Estimates, from a fitted model

# ML-estimated linear thermal expansion coefficient [10⁻⁶ K⁻¹]; ML-estimated polycrystalline bulk modulus [GPa]; ML-estimated thermal conductivity λ [W m⁻¹ K⁻¹]; ML-estimated isotropic shear modulus [GPa]
SrTiFe2O8 = 8, 78, 2.3, 40
ZrSiF6 = 12, 26, 2.3, 13
ZnZrN2 = 7.7, 170, 7.4, 90
triclinic Na2F5 (P-1) = 34, 22, 1.8, 11
BaLa2PdO5 = 11, 120, 2.1, 53
NiIn4 = 18, 63, 31, 27
Ca2Mg2C3O10 = 14, 90, 4.1, 45
HfAl2Pd = 11, 140, 26, 78
cubic Ru0.95Os0.05 (Fm-3m) = 6.6, 330, 100, 200
Cu2WO5 = 7.9, 79, 2.4, 38
Ni2IrO4 = 8.0, 190, 6.8, 60
Ti3Ga4O12 = 9, 170, 3.9, 76
Lu2Ni14B = 11, 180, 35, 76
technetium trioxide (TcO3) = 4.6, 140, 90, 80
Y1.8Ti0.2N0.658C0.262 = 9, 100, 5.2, 59
In0.98Hg0.02 = 31, 41, 63, 6.6